formula, symmetry, method, estimated blueshift of the absorption onset from the bandgap [eV]
monoclinic Rb₂Sc₂O₇B₂, No. 14, ML-r2SCAN shifted to the HSE06 gap, 0.336
tetragonal Al₂Sr₄NaB₈O₁₈Br₃, No. 102, ML-r2SCAN shifted to the HSE06 gap, 0.575
cubic Cd₃CaCs₄F₁₂, No. 229, ML-r2SCAN+rVV10 shifted to the HSE06 gap, 1.142
Rb2SrI4, C2/m, ML-r2SCAN+rVV10 shifted to the HSE06 gap, 0.116
monoclinic Zn₂SrK₂O₄, No. 12, ML-r2SCAN shifted to the HSE06 gap, 0.078
monoclinic ThPbNa₂S₄, No. 10, ML-r2SCAN shifted to the HSE06 gap, 0.773
orthorhombic Sc₂Ca₇O₁₀, No. 63, ML-r2SCAN shifted to the HSE06 gap, 0.523
monoclinic Na₂RbSbBr₆, No. 12, ML-r2SCAN+rVV10 shifted to the HSE06 gap, 0.065
triclinic V₂AgF₁₂, No. 2, ML-r2SCAN+rVV10 shifted to the HSE06 gap, 0.067
tetragonal AuSr₈As₅, No. 82, ML-r2SCAN shifted to the HSE06 gap + SOC, 0.100
cubic GaNaK₂F₆, No. 225, ML-r2SCAN shifted to the HSE06 gap, 0.390
orthorhombic Hf₂Rb₃O₅F₂, No. 63, ML-r2SCAN+U shifted to the HSE06 gap, 0.202
tetragonal ScLiGeS₄, No. 91, ML-r2SCAN+rVV10 shifted to the HSE06 gap, 0.477
Sr2Cu2FeF11, P32, ML-r2SCAN+U shifted to the HSE06 gap, 0.058
C4H10FN, Pnma, ML-r2SCAN+rVV10 shifted to the HSE06 gap, 0.209
orthorhombic ZrAgLaS₄, No. 74, ML-r2SCAN shifted to the HSE06 gap, 0.152